Values estimated by a neural network for known or invented materials (not calculations)

When cubic HfSb in P213 is calculated with ML-r²SCAN, the predicted E_gap is 0.00 eV.
We ran ML-r²SCAN on trigonal Zn2MgBr3Cl3 in P-31m and found that its high-frequency dielectric constant ε∞ (r2SCAN) is 3.25.
We ran ML-HSE on the point defect Sb_Ge in orthorhombic MgCaGe in Pnma (remark: further charges may be stable) and found that its (+/0) CTL above the VBM is 0.27 eV.
When orthorhombic Sr6Si5N2 in Pmmn is calculated with ML-r²SCAN, the Drude plasma frequency is 1.80 eV.
We ran ML-r2SCAN+rVV10 on a film of rhodium (100) on TiPtSn (100) (remark: this method failed a lab check) and found that its work of separation is 4.09 J/m2.
When the point defect F_S in beta-CuSCN in P63mc is calculated with ML-HSE (remark: further charges may be stable), the (0/−) CTL above the VBM is 1.15 eV.
When amorphous Al62H34B4 oxide is calculated with ML-r2SCAN+rVV10 (remark: a learned potential made the glass), the formation energy E_f is -2.78 eV/atom.
When SiAlMgTiON glass (20 at.% Si, 10.6 at.% Al, 7.4 at.% Mg, 2.9 at.% Ti, 39 at.% O and 20.1 at.% N) is calculated with ML-r²SCAN (remark: a learned potential made the glass), the energy of formation is -2.30 eV/atom.
When calcium (111)/TiAl-ended Ti3AlC (111) is calculated with ML-r2SCAN+rVV10 (remark: this method failed a lab check), the work of separation is 2.15 J/m2.
When the interface of AlAs0.3125P0.5625Sb0.125 with GaAs1−xSbx (x = 0.0625) on a (001) GaP substrate is calculated with ML-HSE06 + spin-orbit coupling (remark: this method failed a lab check), the CBM of GaAs0.9375Sb0.0625 relative to AlAs0.3125P0.5625Sb0.125 is 0.49 eV.
We ran ML-r²SCAN on palladium in tantalum at 700 K and found that its Gibbs energy of GB segregation is -0.52 eV.
When tetragonal HgGaZn2La(111) surface in P4/nmm is calculated with ML-r²SCAN, the E_surf is 1.04 J/m2.
We ran ML-r2SCAN+rVV10 with HSE06 band edges on Pm-3m ScAl3(110) on C2/m Sb2AsS2(20-1) (remark: this method failed a lab check) and found that its φBn is 0.27 eV.
When a film of cesium oxide (0001) on gadolinium vanadate (100) is calculated with ML-r2SCAN+rVV10 (remark: this method failed a lab check), the work of separation is 0.47 J/m2.
When BaMg2As2 (0001) on top of dicalcium germanide (001) is calculated with ML-r2SCAN+rVV10 with HSE06 band edges, the VBM of BaMg2As2 relative to Ca2Ge is -1.25 eV.
When monolayer WSSe (Se side down) on Zr(0001) is calculated with ML-r2SCAN+rVV10, the unrelaxed work of adhesion is 1.70 J/m2.
When orthorhombic C2H5N3O4S2 in P212121 is calculated with ML-r2SCAN+rVV10, the hole mass is 9.6 m₀.
When monoclinic AlLi5S4 in P21/m is calculated with ML-r²SCAN (remark: without LO-TO splitting), the highest-frequency Γ mode without LO–TO splitting is 514 cm⁻¹.
When BaSrPd2O4 in Amm2 (at 300 K) is calculated with ML-r²SCAN, the isotopically pure lattice thermal conductivity is 4.6 W/mK.
We ran ML-r²SCAN on monoclinic RhCr3As4 in P2/m and found that its Drude plasma frequency is 3.42 eV.
We ran ML-r2SCAN with HSE06's shift on amorphous Ta50Sc40Si10 oxynitride with 54% N (remark: a learned potential made the glass; this method failed a lab check) and found that its predicted optical band gap (Tauc) is 3.28 eV.
We ran ML-RPBE on the (314) surface of WPd4Ir4 in I4/mmm and found that its energy of hydrogen adsorption with the revised Perdew–Burke–Ernzerhof (RPBE) functional is -0.46 eV.
We ran an ML model of the study of a defect (r2SCAN, against HSE06's band edges) on the point defect H_i in orthorhombic TaCu2AgTe2Se2 in Cmm2 (remark: further charges may be stable) and found that its ΔEf of the defect at midgap under optimal growth conditions for its formation is 1.95 eV.
We ran ML-r²SCAN on crystalline Nb3W on a-Al2O3 (remark: a learned potential made the glass) and found that its unrelaxed W_sep is 3.01 J/m2.